ML estimates for known or invented materials.

[ML-r2SCAN on a learned potential's paths] Fe2Ga3Si [Fd-3m], migration of the Ga interstitial, path: the easiest: diffusion energy barrier = 0.6 eV
[ML-r2SCAN on a learned potential's paths] LiBS [Pnma], Li diffusion via vacancies, ion charge: 1, path: the easiest: diffusion energy barrier = 0.4 eV
[ML-r2SCAN on a learned potential's paths] SnTa3S6 [P63/mcm], S diffusion via vacancies, path: the easiest: diffusion energy barrier = 2.0 eV
[ML-HSE06 on a learned potential's paths] Sn3MoO6 [C2/m], migration of the Sn interstitial, ion charge: 2, path: the easiest: diffusion energy barrier = 0.6 eV
[ML-r2SCAN on a learned potential's paths] Ir3N [Pm-3m], migration of the Ir interstitial, ion charge: 1, path: the easiest: diffusion energy barrier = 1.2 eV
[ML-r2SCAN on a learned potential's paths] ordered Zn0.25Mg0.75S [R3m], migration of the Zn interstitial, ion charge: 2, path: the easiest: diffusion energy barrier = 0.8 eV
[ML-HSE06 on a learned potential's paths] SrSiP2 [I-42d], Sr diffusion via vacancies, ion charge: 2, path: the easiest: diffusion energy barrier = 0.8 eV
[ML-r2SCAN on a learned potential's paths] BiAsO4 [I41/amd], Bi migration by the vacancy mechanism, charge: 3, path: the easiest: diffusion energy barrier = 2.5 eV